Estimates, from a fitted model

Columns: ML-estimated κ_L [W/mK]; ML-estimated enthalpy of formation [eV/atom]; ML-estimated thermal conductivity k [W/(m K)]
Eu0.2Ce1.8O3: 3.76 -3.77 2.93
YbBe$_2$Sb$_2$: 6.5 -0.45 5.1
GdOs$_4$As$_{12}$: 4.20 -0.41 3.71
Ca$_2$In$_5$P$_5$: 4.08 -0.67 3.57
LuPdSn: 3.46 -0.93 16.8
Fe$_3$Sb: 2.73 -0.03 11.6
I4O3 (Pnnm): 0.92 -0.28 1.16
KNdAg$_2$Te$_3$ (Pnma, No. 62): 0.59 -0.96 0.60
Eu0.96Fe4Au1.194P10.746: 7.2 -0.53 5.5
Si$_{0.8}$Ge$_{0.2}$SbTe$_3$: 0.60 -0.16 0.59
Nb$_2$OsSn$_3$ (P6$_3$/mmc, No. 194): 2.91 -0.22 5.4
SrAsAu: 1.99 -0.91 2.07
Cd$_5$LaInTe$_8$: 0.83 -0.66 0.66
La$_{0.027}$Pr$_{0.873}$Fe$_4$Sb$_{12}$: 1.26 -0.22 1.60
Nb$_{0.8}$Ni$_{0.1}$Co$_{0.9}$Sb: 3.19 -0.35 3.92
Rb$_2$AgP (P6$_3$/mmc, No. 194): 0.91 -0.38 1.00
IrAs$_{1.44}$S$_{0.56}$: 18.1 -0.61 12.2
PtBi2Te: 1.42 -0.31 1.26
Li$_2$KSb: 2.07 -0.64 2.96
Eu$_{0.9025}$Ba$_{0.0475}$Fe$_4$Sb$_{12}$: 1.63 -0.21 1.77
Y3TaFe4Si4: 5.8 -0.63 3.40
Cu$_{0.01}$Bi$_2$Te$_{1.79}$Se$_{1.21}$: 0.82 -0.22 0.88
Nb0.34Ti0.51CoGe: 8.2 -0.56 3.84
Er$_5$Ge$_3$W: 3.01 -0.75 1.70
As3SbGeS7 (P-3m1): 1.14 -0.23 1.01
Cs$_2$P$_2$PtSe$_6$: 0.54 -0.70 0.68
Bi$_{10}$Te$_3$: 0.84 -0.09 0.82
In$_{0.18}$Ga$_{0.82}$Sb: 9.2 -0.19 8.1
AgRhS2: 6.1 -0.40 2.94
Sr2YbBi2: 1.47 -1.04 1.22
EuAl2.14Ga1.86 (I4/mmm): 4.54 -0.46 18.3
Zr$_2$CoNiSb$_2$: 6.2 -0.80 10.5